Surrogate-model predictions

ML-r²SCAN predicts that vacancy-mediated Se diffusion on the O sublattice in HfO2 (Pca21) (polar orthorhombic, charge state +2) has a migration barrier of 1.99 eV. ML-predicted HSE06 predicts that C on La's site next to a vacancy of La in hexagonal La2O3 (P-3m1) (remark: shallow levels aren't counted) has a transition level below conduction band (0/-2) of 3.82 eV. estimated HSE06 gives As on P's site next to Mg on Ga's site in zinc-blende GaP (F-43m) (remark: shallow levels aren't counted) a transition level below conduction band (0/-1) of 2.11 eV. estimated HSE06 gives a Li dopant on a Zn site complexed with a K dopant on a Zn site in InGaZnO4 (P2/m) (an ordered alloy) a binding energy (positive if they attract) (K_Zn(0) + Li_Zn(-1) → K_Zn–Li_Zn(-1)) of 0.45 eV. surrogate HSE06 predicts that a Sr dopant on a Hf site complexed with a Ca dopant on a Zr site in ordered Hf0.5Zr0.5O2 (Pc) (an ordered alloy) has a binding energy (positive if they attract) (between neutral defects) of 0.87 eV. surrogate HSE06 predicts that a Sn dopant on an In site complexed with a Cl dopant on a P site in InP (remark: shallow levels aren't counted) has a transition level below conduction band (+2/+1) of 0.88 eV. ML-estimated HSE06 predicts that Fe on Ga's site next to Fe on Ga's site in beta-Ga2O3 (C2/m) has a binding energy (positive if they attract) (Fermi level at the host's own trapped hole's level) of -0.28 eV. ML-HSE06 predicts that I diffusing interstitially in GeO2 (P42/mnm) (rutile, charge state -1) has a migration barrier of 0.59 eV. surrogate HSE06 gives a K dopant on a Si site complexed with a Cl dopant on a C site in 4H-SiC a binding energy (positive if they attract) (Fermi level at mid-gap) of 3.93 eV. surrogate HSE06 predicts that N on O's site next to interstitial O in monoclinic ZrO2 (P21/c) (remark: shallow levels aren't counted) has a transition level above valence band (+5/+3) of 0.82 eV. estimated HSE06 predicts that Pd migration by the interstitial mechanism in Al2O3 (R-3c) (corundum, charge +1) has a migration barrier of 1.97 eV. estimated HSE06 predicts that C on S's site next to interstitial S in zinc-blende ZnS (F-43m) has a binding energy (positive if they attract) (C_S(+2) + S_i(0) → C_S–S_i(+2)) of 2.38 eV. surrogate HSE06 gives a vacancy of In next to interstitial Cu in bixbyite In2O3 (Ia-3) (remark: shallow levels aren't counted) a transition level above valence band (+2/+1) of 0.96 eV. ML-predicted HSE06 gives Pt diffusing interstitially in ZnTe (charge state +1) a migration barrier of 0.41 eV. surrogate HSE06 predicts that Mo diffusing interstitially in Sc2O3 (Ia-3) (bixbyite, charge state +6) has a migration barrier of 2.61 eV. ML-estimated HSE06 gives C on Ti's site next to Ti on O's site in rutile TiO2 (P42/mnm) (remark: shallow levels aren't counted) a transition level above valence band (+6/+4) of 1.62 eV.